Machine-learning estimates for known or invented materials.

We ran ML-r2SCAN meta-GGA on amorphous Al61La26Mo13 oxide (remark: a learned potential made the glass) and found that its static relative permittivity is 14.

When Al on Zr's site in PbZrO3 in Pbam is calculated with an ML model of the study of a defect (r2SCAN, against HSE06's band edges) (remark: further charges may be stable), the defect formation energy at mid-gap under the most favorable growth conditions is 0.3 eV.

When Sc2Ag3H6C36N12Cl8 in P2/c is calculated with ML-r2SCAN+rVV10, the G is 36 GPa.

When R-3 CaSnO3(10-14) on P42/mnm MgH2(110), fit 2 is calculated with ML-r2SCAN+rVV10 with HSE06 band edges, the hole barrier from the film into the substrate is -1.1 eV.

When AsCaSY in R3m is calculated with ML-HSE06 hybrid DFT, the estimated bandgap energy is 0.9 eV.

When amorphous SiO2/HfO2 with an oxide layer of 75% Pm and 25% Na is calculated with ML-r2SCAN meta-GGA (remark: a learned potential made the glass; this method failed a lab check; the HfO2 is largely crystalline), the ΔVt is -0.91 V.

We ran ML-r2SCAN meta-GGA on OScZr3 (310) in Pm-3m and found that its surface energy γ is 1.7 J/m^2.

When migration of the Cu vacancy in Cu5MoO4Ru3 in I4mm (path: the easiest) is calculated with ML-r2SCAN on a learned potential's paths, the activation energy for migration is 0.6 eV.